monoclinic MnGa$_2$S$_4$(001) in Pm by ML-r2SCAN+rVV10 => specific surface energy 0.29 J m⁻²
orthorhombic Sr$_2$As$_3$O$_6$I in Fddd by ML-DFT-r2SCAN => modulus of rigidity 21.1 GPa